Estimates, from a fitted model

# ML-estimated static dielectric constant; ML-estimated atomic volume Ω [Å³]
Sr2CoSn2O7 12.9 14.0
La1.2Sr2.673Ba0.027IrO7.35 19.5 14.6
GeC 10.1 11.9
B3GdO10Sr4 10.7 13.6
H4KSc3Se7 12.2 23
Sn4H26I12S15 6.6 22
TbAsTe 23.1 25
Ni1.9Zn0.1Re3S8 16.5 16.9
Mg7CdGe3Te14 11.9 31
Ba2Tb0.6Ce0.018Lu0.4NbO6.04 41.1 15.0
RbSb(PO4)2 7.0 14.6
NdAl3In4O10 14.0 13.1
Sr3MnRu2O9 26.5 12.1
Ba5Ti4IrO15 47.9 13.1
LuTiNbO6 24.4 11.7
P-3m1 Sr3CaNb2O9 37.5 13.9
K3SrMn3HI10 7.6 37
CaCo0.92Al0.16Si0.768Ge1.152O6 9.7 11.5
ErMgO3 15.6 11.4
CdMoO6Sr2 24.2 13.6
PbIr2O6 23.9 13.1
Pr2Ni9As2O17 10.5 11.0
Er2CuO4 16.0 12.1
Li1.248Na1.872PO4 6.8 11.3
SrErBiO4 27.7 15.6
NdMn2FeSe2O11 10.9 13.4
I4/m Sr2BiTaO6 68 14.7
R-3c Lu2Si3N6 12.7 11.9
KCo0.97Cu0.03F3 6.8 13.5
Pnma DyZrNbO6 27.2 12.4
LaH7CSe2NO8 7.0 11.3
Mg0.45Co0.55Ga2O4 9.6 10.4